Estimates, from a fitted model

Columns: ML-estimated smallest direct gap [eV]; ML-estimated band gap [electron volts]; ML-estimated enthalpy of formation ΔH_f [eV/atom]
AgHoSrSe3 | 2.40 2.2 -1.69
Ti4Cu3BaO12 | 2.15 1.8 -2.61
TiNa9GeAs5 | 1.26 0.9 -0.60
La11As3O24 (space group P1, triclinic) | 5.28 4.4 -3.30
HfMgN2 | 2.83 2.6 -1.69
Ba8Sr2Hf3N3F23 | 5.76 4.7 -3.76
HgSnRb2Se4 | 2.37 2.1 -0.83
BaTmAgSe3 | 2.38 2.1 -1.73
O2As7 | 1.78 1.6 -0.41
Pd3Nb2Na8N10 | 2.31 1.7 -0.41
MgGeSb2 | 1.14 0.9 -0.16
ZnAl1.41Fe0.59O4 | 3.25 2.8 -2.64
Ga0.97In0.03As | 1.48 1.4 -0.40
Zn3SbAs | 0.53 0.43 -0.19
CoCs2S2 | 2.41 2.3 -1.09
GeS0.36Se0.64 | 1.32 1.3 -0.31
CrAsS4 (space group C2) | 1.69 1.1 -0.42
Zn3Cs2S4 | 4.03 4.0 -1.22
RhGe3P3 | 1.43 1.2 -0.41
MnNaC3B3O | 1.56 1.4 -0.68
Cs3TbO3 | 3.57 3.3 -2.24
GdSr2CeTe3S2 | 1.37 1.6 -2.05
SnAg2GeTe3Se2 | 0.64 0.60 -0.22
Ge0.3Sn0.7Se | 0.96 0.9 -0.42